# Learned estimates of DFT results for known or invented materials (not calculations)

| formula | theory | remark | effective metal work function [eV] |
|---|---|---|---|
| zirconia with a Mg3Sn overlayer | ML-DFT-r2SCAN | a learned potential made the glass; this method failed a lab check | 3.48 |